At the ML-r2SCAN+rVV10 level, the Ir(100)–1L-InSe interface shows an ideal work of separation (unrelaxed) of 2.04 J/m².
At the ML-r2SCAN level, BiNb on amorphous Al2O3 (remark: a learned potential made the glass; this method failed a lab check) shows an effective gate work function φm,eff of 4.42 eV.